Machine-learning estimates, not calculations

Calculations on Mo substituting for Ti paired with As substituting for O in anatase (TiO2) with ML-predicted HSE (remark: shallow levels aren't counted) yield a trap depth Ec − Et (-/0) of 0.27 eV. Calculations on Ga substituting for Zr paired with Be substituting for Zr in monoclinic ZrO2 with ML-HSE (remark: shallow levels aren't counted) yield a trap depth Ec − Et (0/+) of 4.39 eV. Calculations on a Sr-on-O antisite paired with Ga substituting for Sr in tetragonal TiSrO3 with estimated HSE (remark: shallow levels aren't counted) yield a trap depth Ec − Et (+/3+) of 0.7 eV. Calculations on Cr substituting for Si paired with a C-on-Si antisite in 4H-SiC [P63mc] with ML-HSE (remark: shallow levels aren't counted) yield a trap depth Ec − Et (-/0) of 0.91 eV. With ML-estimated HSE, we obtain for Mg on Hf's site next to Nb on Hf's site in HfO2 [Pca21] (remark: shallow levels aren't counted) a trap depth Ec − Et (2-/-) of 1.87 eV. Calculations on interstitial Cl next to interstitial Ni in wurtzite AlN [P63mc] with surrogate HSE (remark: shallow levels aren't counted) yield a trap depth Ec − Et (-/0) of 2.16 eV. With ML-HSE, we obtain for Li on Al's site next to Zn on Al's site in alpha-Al2O3 [R-3c] (remark: shallow levels aren't counted) a trap depth Ec − Et (3-/2-) of 5.77 eV. With surrogate HSE, we obtain for H in an interstitial position paired with I substituting for S in tungstenite (WS2) [P63/mmc] (remark: shallow levels aren't counted) a trap depth Ec − Et (0/2+) of 1.03 eV. With ML-HSE, we obtain for N on O's site next to interstitial Li in α-quartz GeO2 [P3121] (remark: shallow levels aren't counted) a trap depth Ec − Et (+/2+) of 5.03 eV. With ML-predicted HSE, we obtain for Mn substituting for Ga paired with K substituting for Ga in wurtzite GaN (remark: shallow levels aren't counted) a trap depth Ec − Et (3-/2-) of 0.21 eV. With surrogate HSE, we obtain for Fe substituting for Ga paired with Ba substituting for Ga in ZnGaInO4 [P2/m] (long-range-ordered alloy) (remark: shallow levels aren't counted) a trap depth Ec − Et (-/0) of 1.66 eV.